# Machine-learning estimates for known or invented materials

| crystal | space group | method | mass per unit volume [g/cm^3] |
|---|---|---|---|
| monoclinic PtSb2Si | P21/c | ML-r2SCAN | 8.5 |